Rough figures, taken from calculations and perturbed at random

approximate r2SCAN run on TiO2, Mg_Ti with a neighbouring V_Ti carrying total charge -6, rutile (remark: 1 of the search's elastic bands or relaxations gave no result, which could hide a lower path; The guest and the vacancy have formal charges of one sign, so they may repel, and be kept together only by the definition) finished: migration barrier (in all three dimensions) = 1.27 eV
approximate r2SCAN run on Si2N2O (Cmc21), mobile interstitial As with charge -1, orthorhombic finished: migration energy (along [0 0 1]) = 0.6 eV